ML-DFT-r2SCAN gives K6CdF8 (space group R-3) an in-plane (ab) electron effective mass of 0.64 m_0.